Estimates, from a fitted model

Each compound, then its ML-estimated band gap [eV]
Cu₁.₅Ag₀.₅GeTe₃ is 0.31
Cs₁.₆K₀.₄TeCl₆ is 2.8
Rb₂Hg₃O₄ is 2.6
Ta₀.₅Sn₀.₅N₀.₅O₁.₅ is 2.5
La₃LuS₆ is 2.1
Cd₀.₉₂Mg₀.₀₈Rh₂Se₄ is 1.0
CrC₁.₆O₀.₄Se₂N₂ is 2.1
CsLaTe₃O₈ is 3.5